Surrogate-model predictions for real and hypothetical materials (not calculations):

Rh(111) in contact with CaTiO₃(001) by ML-r2SCAN+rVV10 with HSE06 band edges → n-SBH 0.51 eV
Ir(001) on LiCl(001) (rock salt structure) by ML-r2SCAN+rVV10 with HSE06 band edges → n-SBH 4.24 eV
Pb(111) in contact with SnO2-terminated BaSnO₃(001) by ML-r2SCAN+rVV10 with HSE06 band edges → n-SBH -0.12 eV
Be(0001) in contact with baddeleyite-type ZrO₂(001) by ML-r2SCAN+rVV10 with HSE06 band edges → n-SBH 1.12 eV
CoAl(110) in contact with Hf-terminated SrHfO₃(010) by ML-r2SCAN+rVV10 with HSE06 band edges → n-SBH 2.51 eV
Cd(0001) in contact with LiCl(001) by ML-r2SCAN+rVV10 with HSE06 band edges → n-SBH 3.66 eV
Ag(001) in contact with SnO₂(101) by ML-r2SCAN+rVV10 with HSE06 band edges → n-SBH -0.12 eV
Au(111) in contact with Ta₂O₅(111) by ML-r2SCAN+rVV10 with HSE06 band edges → n-SBH 1.64 eV
V(110) in contact with BaO-terminated BaZrO₃(001) by ML-r2SCAN+rVV10 with HSE06 band edges → n-SBH 0.52 eV
Au(111) on Y2Si2O7(110) (thortveitite structure) by ML-r2SCAN+rVV10 with HSE06 band edges → n-SBH 3.41 eV
Tl(0001) in contact with V₂O₅(001) by ML-r2SCAN+rVV10 with HSE06 band edges → n-SBH 0.54 eV
CuZn(110) on SiC(10−10) (4H structure) by ML-r2SCAN+rVV10 with HSE06 band edges → n-SBH 1.78 eV